GdCoGe (Pnma, No. 62)
functional: ML-r2SCAN
intraband plasma frequency: 1.82 eV

ZrMnRu2C (P4/mmm, No. 123)
functional: ML-r2SCAN
intraband plasma frequency: 3.40 eV

Co6Si4Ni9Ge6 (I4/m, No. 87)
functional: ML-r2SCAN
intraband plasma frequency: 3.04 eV

Mg3AgAl3Ge2 (P-62m, No. 189)
functional: ML-r2SCAN
intraband plasma frequency: 4.06 eV

Na6AgBi2Pd2Rh2 (R3, No. 146)
functional: ML-r2SCAN
intraband plasma frequency: 2.76 eV

YbGe (P31m, No. 157)
functional: ML-r2SCAN
intraband plasma frequency: 2.14 eV

MnNi4Zn3 (P4/mmm, No. 123)
functional: ML-r2SCAN
intraband plasma frequency: 5.02 eV

ScCoIrGa (F-43m)
functional: ML-r2SCAN
intraband plasma frequency: 2.73 eV

Mg3Al4VCr3Ag9 (P-4m2, No. 115)
functional: ML-r2SCAN
intraband plasma frequency: 3.87 eV

Ag2Pt2O7 (Fd-3m)
functional: ML-r2SCAN
intraband plasma frequency: 1.62 eV

Y4Mg6Al2Ga5Pb3 (C2/m)
functional: ML-r2SCAN
intraband plasma frequency: 3.15 eV

Hf3Ge9S2O4 (Pnnm)
functional: ML-r2SCAN
intraband plasma frequency: 2.02 eV